{"formula": "Ba solute in Al at 400 K", "xc": "ML-r²SCAN", "free energy of grain boundary segregation [eV]": -2.27}
{"formula": "Fe solute in Cu at 650 K", "xc": "ML-r²SCAN", "free energy of grain boundary segregation [eV]": -0.14}
{"formula": "In solute in Pt at 700 K", "xc": "ML-r²SCAN", "free energy of grain boundary segregation [eV]": -0.17}
{"formula": "Co solute in Ru at 500 K", "xc": "ML-r²SCAN", "free energy of grain boundary segregation [eV]": -0.33}
{"formula": "Tl in Ni at 650 K", "xc": "ML-r²SCAN", "free energy of grain boundary segregation [eV]": -0.97}
{"formula": "Ir solute in Ni at 800 K", "xc": "ML-r²SCAN", "free energy of grain boundary segregation [eV]": -0.21}
{"formula": "Au solute in Ru at 400 K", "xc": "ML-r²SCAN", "free energy of grain boundary segregation [eV]": -0.73}
{"formula": "F solute in Cu at 500 K", "xc": "ML-r²SCAN", "free energy of grain boundary segregation [eV]": -0.97}
{"formula": "Hf solute in W at 800 K", "xc": "ML-r²SCAN", "free energy of grain boundary segregation [eV]": -0.63}
{"formula": "Mg in Ti at 750 K", "xc": "ML-r²SCAN", "free energy of grain boundary segregation [eV]": -0.17}
{"formula": "S solute in Cu at 700 K", "xc": "ML-r²SCAN", "free energy of grain boundary segregation [eV]": -0.96}
{"formula": "P solute in Ni at 500 K", "xc": "ML-r²SCAN", "free energy of grain boundary segregation [eV]": -1.06}
{"formula": "Sr solute in Ru at 900 K", "xc": "ML-r²SCAN", "free energy of grain boundary segregation [eV]": -1.63}
{"formula": "Ru solute in Mo at 400 K", "xc": "ML-r²SCAN", "free energy of grain boundary segregation [eV]": -0.99}
{"formula": "Co solute in Pt at 450 K", "xc": "ML-r²SCAN", "free energy of grain boundary segregation [eV]": 0.04}
{"formula": "Nb in Ni at 500 K", "xc": "ML-r²SCAN", "free energy of grain boundary segregation [eV]": -0.62}
{"formula": "Re solute in Cu at 850 K", "xc": "ML-r²SCAN", "free energy of grain boundary segregation [eV]": -0.26}
{"formula": "I in Al at 450 K", "xc": "ML-r²SCAN", "free energy of grain boundary segregation [eV]": -1.81}
{"formula": "La solute in Ag at 550 K", "xc": "ML-r²SCAN", "free energy of grain boundary segregation [eV]": -0.94}
{"formula": "Br solute in Ni at 600 K", "xc": "ML-r²SCAN", "free energy of grain boundary segregation [eV]": -1.27}
{"formula": "F solute in Ni at 400 K", "xc": "ML-r²SCAN", "free energy of grain boundary segregation [eV]": -1.49}
{"formula": "Ti solute in Pt at 550 K", "xc": "ML-r²SCAN", "free energy of grain boundary segregation [eV]": 0.01}
{"formula": "S solute in Ta at 800 K", "xc": "ML-r²SCAN", "free energy of grain boundary segregation [eV]": -2.30}
{"formula": "Nb in Co at 400 K", "xc": "ML-r²SCAN", "free energy of grain boundary segregation [eV]": -0.56}
{"formula": "Zn solute in Ag at 700 K", "xc": "ML-r²SCAN", "free energy of grain boundary segregation [eV]": -0.14}
{"formula": "Ba solute in Rh at 550 K", "xc": "ML-r²SCAN", "free energy of grain boundary segregation [eV]": -2.17}
{"formula": "Cd solute in Ni at 600 K", "xc": "ML-r²SCAN", "free energy of grain boundary segregation [eV]": -0.73}
{"formula": "Ca solute in Ru at 900 K", "xc": "ML-r²SCAN", "free energy of grain boundary segregation [eV]": -1.11}
{"formula": "Br in Pt at 550 K", "xc": "ML-r²SCAN", "free energy of grain boundary segregation [eV]": -1.01}
{"formula": "Zn solute in Ru at 450 K", "xc": "ML-r²SCAN", "free energy of grain boundary segregation [eV]": -0.47}
{"formula": "H solute in Pd at 450 K", "xc": "ML-r²SCAN", "free energy of grain boundary segregation [eV]": -0.14}
{"formula": "S solute in hcp Co at 400 K", "xc": "ML-r²SCAN", "free energy of grain boundary segregation [eV]": -1.01}